Estimated by a model fitted to DFT

surrogate r2SCAN+rVV10 gives cubic Bi2Sn2O7(110) deposited on cubic CsBr(110) a work of separation of 0.36 J/m². surrogate r2SCAN+rVV10 predicts that C2/m CuAl(11-2) on Im-3m W(110) has a work of separation of 4.25 J/m². surrogate r2SCAN+rVV10 gives cubic CeO2(110) deposited on hexagonal AlN(10-10) a work of separation of 1.86 J/m². surrogate r2SCAN+rVV10 predicts that R-3m LaCuO2(11-20) on P4/nmm BaHCl(001) has a work of separation of 0.35 J/m². surrogate r2SCAN+rVV10 predicts that Fm-3m Pt(111) on Pnma Sr2Ge(001) (remark: this method failed a lab check: work of separation) has a work of separation of 2.86 J/m². surrogate r2SCAN+rVV10 predicts that rhombohedral RbTbSe2(11-20) deposited on trigonal HfS2(0001) has a work of separation of 0.37 J/m².